Surrogate-model predictions

- Ta(110) grown on Bi₂Al₄O₉(010): ML-estimated r²SCAN+rVV10 (remark: this method failed a lab check: work of separation) work of separation 2.02 J m-2
- LiCoO₂(0001) grown on CsPbF₃(100): ML-estimated r²SCAN+rVV10 work of separation 0.97 J m-2
- TiN(001) in contact with Si₂N₂O(010): ML-estimated r²SCAN+rVV10 (remark: this method failed its lab check) work of separation 1.82 J m-2
- Sr₂Ru₃O₁₀(101̄) grown on NaCl(100): ML-estimated r²SCAN+rVV10 (remark: this method failed a lab check: work of separation) work of separation 0.42 J m-2
- NdTe(100) grown on Ca₂Ta₂O₇(100): ML-estimated r²SCAN+rVV10 (remark: this method failed a lab check: work of separation) work of separation 1.05 J m-2
- fcc Co(100) grown on ZnSb(100): ML-estimated r²SCAN+rVV10 (remark: this method failed a lab check: work of separation) work of separation 2.55 J m-2
- BaZnOS(010) grown on InN(112̄0): ML-estimated r²SCAN+rVV10 work of separation 0.79 J m-2
- P-3m1 Sb2Te(0001) on I4/m CsAgO(110): ML-estimated r²SCAN+rVV10 (remark: this method failed a lab check: work of separation) work of separation 0.31 J m-2
- Cmcm Nb2B3(010) on Fm-3m CoSi2(110): ML-estimated r²SCAN+rVV10 work of separation 4.28 J m-2
- Fm-3m LaTe(100) on Cmm2 V2MoO8(010): ML-estimated r²SCAN+rVV10 (remark: this method failed a lab check: work of separation) work of separation 2.8 J m-2
- Rh(100) grown on LaMg(110): ML-estimated r²SCAN+rVV10 work of separation 4.31 J m-2
- Li(110) in contact with Mo-terminated Mo₂B(001): ML-estimated r²SCAN+rVV10 (remark: this method has passed no lab check, and failed one on pairs that react) work of separation 2.17 J m-2
- HfSi₂(001) grown on In(110): ML-estimated r²SCAN+rVV10 work of separation 1.5 J m-2
- ThNi₂(101̄0) grown on GaP(110): ML-estimated r²SCAN+rVV10 (remark: this method failed a lab check: work of separation) work of separation 2.88 J m-2
- Ba₂Nb₅O₉(001) grown on ZnF₂(100): ML-estimated r²SCAN+rVV10 (remark: this method failed a lab check: work of separation) work of separation 1.25 J m-2
- Pm-3m HoRh(111) on P41212 SiO2(101): ML-estimated r²SCAN+rVV10 (remark: this method failed a lab check: work of separation) work of separation 3.23 J m-2
- PdCoO₂(0001) grown on Hf(101̄1): ML-estimated r²SCAN+rVV10 work of separation 6.03 J m-2
- Pd(111) in contact with CdF₂(111): ML-estimated r²SCAN+rVV10 (remark: this method failed a lab check: a work of adhesion's change between two substrates) work of separation 0.89 J m-2
- BaS₃(100) grown on Ba₂ZnN₂(101): ML-estimated r²SCAN+rVV10 work of separation 0.7 J m-2
- Ru₂Si(010) grown on BaWO₄(112): ML-estimated r²SCAN+rVV10 (remark: this method failed a lab check: work of separation) work of separation 0.86 J m-2
- Sc(0001) in contact with C49-type TiSi₂(001): ML-estimated r²SCAN+rVV10 (remark: this method has passed no lab check, and failed one on pairs that react) work of separation 3.53 J m-2
- I4/mmm NbGa3(001) on Fd-3m YPt2(111): ML-estimated r²SCAN+rVV10 work of separation 3.33 J m-2
- Fd-3m Ti2C(100) on Cmcm CaPtO3(011): ML-estimated r²SCAN+rVV10 (remark: this method failed a lab check: work of separation) work of separation 5.08 J m-2
- NiTe₂(0001) grown on TiGe₂(010): ML-estimated r²SCAN+rVV10 work of separation 0.94 J m-2
- SrHg(110) grown on CrB₄(100): ML-estimated r²SCAN+rVV10 work of separation 2.78 J m-2
- NbSe₃(001) grown on BaMoO₃(110): ML-estimated r²SCAN+rVV10 work of separation 0.91 J m-2
- Fm-3m Pt(111) on Immm RbO(011): ML-estimated r²SCAN+rVV10 (remark: this method failed a lab check: work of separation) work of separation 0.76 J m-2
- CuInS₂(101) grown on La₂O₂Se(011̄1): ML-estimated r²SCAN+rVV10 work of separation 0.57 J m-2
- Cmc21 MoP2(021) on R-3m As(0001): ML-estimated r²SCAN+rVV10 work of separation 1.17 J m-2
- P-4m2 Ga2AsP(100) [zincblende (110)] on P-43m Cu3VS4(110): ML-estimated r²SCAN+rVV10 work of separation 1.02 J m-2
- Lu(0001) grown on MgF₂(100): ML-estimated r²SCAN+rVV10 (remark: this method failed a lab check: work of separation) work of separation 1.17 J m-2
- ZnRh₂O₄(110) grown on RbHoSe₂(101̄4): ML-estimated r²SCAN+rVV10 work of separation 1.44 J m-2